Estimated by a model fitted to DFT

formula; symmetry; system; functional; remark; result
h-BN; -; S occupying one N site paired with an extra Li atom between lattice sites at nearest-neighbour distance; ML-predicted HSE06; shallow levels aren't counted; energy of the +1/0 transition above the valence band top 3.43 eV
4H-SiC; P63mc; S substituting for C adjacent to S on the C sublattice; surrogate HSE06; -; pair binding energy (S_C(0) + S_C(+1) → S_C–S_C(+1)) 0.33 eV
Al2O3; R-3c; P on O moving with a neighbouring V_O in charge state 0, corundum; surrogate HSE06; -; hopping barrier for long-range diffusion 3.91 eV
wurtzite AlN; P63mc; 1NN complex of a single Sr atom replacing Al with the Cl-on-N substitution; ML-HSE06; -; binding energy (Fermi level at the valence band's top) -0.15 eV
wurtzite ZnO; P63mc; interstitial H next to interstitial Li; ML-estimated HSE06; -; pair binding energy at total charge 0 -0.32 eV
CaF2; Fm-3m; C atom occupying a Ca site next to an O atom occupying a F site; ML-estimated HSE06; -; energy lowering upon pairing, C_Ca(-3) + O_F(-1) → C_Ca–O_F(-4) -0.24 eV
polar orthorhombic HfO2; -; Ni on Hf's site next to interstitial N; ML-predicted HSE06; -; binding energy with the Fermi level at the conduction band's bottom 0.07 eV
bulk 2H-WS2; -; Be in interstitial configuration with charge +2; surrogate HSE06; -; hopping barrier for long-range diffusion 0.6 eV
rutile GeO2; -; K_i-N_i complex; ML-estimated HSE06; shallow levels aren't counted; transition level above valence band (+4/+3) 0.01 eV
alpha-quartz SiO2; -; Li interstitial and a single Nb atom replacing Si side by side; ML-estimated HSE06; -; binding energy of the neutral pair 3.11 eV
monoclinic ZrO2; P21/c; Ge_Zr-Sb_Zr pair; surrogate HSE06; shallow levels aren't counted; thermodynamic charge transition level (-1/-3) from the valence band 3.94 eV
zinc-blende GaAs; F-43m; Lu occupying one Ga site in the first coordination shell of Ca on the Ga sublattice; ML-predicted HSE06; -; binding energy of the -1 complex -0.06 eV
diamond cubic Si; Fd-3m; nearest-neighbor pair of a Na atom at an interstitial site and Pd substituting for Si; surrogate HSE06; -; binding energy evaluated at the valence band's top -0.17 eV
molybdenite (MoS2); P63/mmc; Br_S-Cu_i complex; ML-estimated HSE06; -; binding energy (attraction positive) for Br_S(+1) + Cu_i(0) → Br_S–Cu_i(+1) 0 eV
rhombohedral LaAlO3; -; Sr_La-Zn_La pair; surrogate HSE06; shallow levels aren't counted; ε(+2/+1) above the valence band maximum 0.08 eV
ZrN; -; vacancy-assisted Li on Zr sites (with V_Zr), rock-salt; ML-predicted r2SCAN; -; kinetic barrier to long-range diffusion 2.9 eV
crystalline InGaZnO4, with Ga and Zn ordered in rows; -; Mg at a site normally held by Ga as a nearest neighbour of one Sn atom in place of a host In atom; ML-estimated HSE06; -; pair binding energy for a Fermi level at mid-gap 0.34 eV
cubic diamond (C); -; S atom occupying a C site next to a Cu_i interstitial; ML-HSE06; -; binding energy (attraction positive) for S_C(+2) + Cu_i(+1) → S_C–Cu_i(+3) -2.4 eV
bixbyite Sc2O3; -; N atom at an interstitial site beside a F interstitial; ML-predicted HSE06; -; stabilization energy of the pair in F_i(-1) + N_i(-1) → F_i–N_i(-2) 0.17 eV
β-Ga2O3; -; Ga_i interstitial beside a fluorine atom at an interstitial site; surrogate HSE06; -; binding energy of the pair in charge state +2 1.74 eV
MgO; Fm-3m; Na at a site normally held by Mg directly beside substitutional Hf on the Mg site; ML-estimated HSE06; shallow levels aren't counted; transition level below conduction band (+1/0) 0.87 eV
beta-Si3N4; -; Na on the Si site paired with P at a N site; estimated HSE06; shallow levels aren't counted; transition level above valence band (-2/-3) 3.62 eV
zinc-blende BAs; -; F replacing an As atom paired with Na substituting for B; ML-predicted HSE06; -; binding energy associated with F_As(0) + Na_B(-1) → F_As–Na_B(-1) 3.42 eV
tetragonal SrTiO3; -; W on Sr's site next to interstitial N; ML-predicted HSE06; -; binding energy (attraction positive) for W_Sr(+4) + N_i(+2) → W_Sr–N_i(+6) 0.15 eV
wurtzite GaN; -; S on interstitial sites [-2]; estimated r2SCAN; -; migration barrier 1.5 eV
rutile TiO2; P42/mnm; Li replacing a Ti atom paired with substitutional Na on the Ti sublattice; ML-estimated HSE06; -; complex binding energy for total charge -1 1 eV
diamond-cubic Ge; -; complex of a Cu interstitial and interstitial N; estimated HSE06; -; E_B (neutral) 1.25 eV
zinc-blende GaP; -; complex of As substituting for P and a Nb atom occupying a Ga site; ML-predicted HSE06; -; binding energy associated with As_P(0) + Nb_Ga(0) → As_P–Nb_Ga(0) 0.24 eV
bromellite (BeO); -; single Mg atom replacing Be immediately neighbouring Ta substituting for Be; surrogate HSE06; -; complex binding energy for total charge -3 0.82 eV
rutile SnO2; P42/mnm; C_O-H_i pair; estimated HSE06; -; pair binding energy at total charge 0 1.15 eV
CuAu-I ordered InGaAs2; P-4m2; fluorine atom at an interstitial site beside tantalum at an indium site, an ordered alloy; ML-HSE06; -; complex binding energy, Ta_In(+1) + F_i(-1) → Ta_In–F_i(0) 0.54 eV
Hf0.5Zr0.5O2 in hafnia's polar orthorhombic form, with Hf and Zr in alternate (001) planes; -; indium atom occupying a zirconium site paired with zinc in place of one hafnium atom; estimated HSE06; shallow levels aren't counted; transition level above valence band (+1/0) 0.57 eV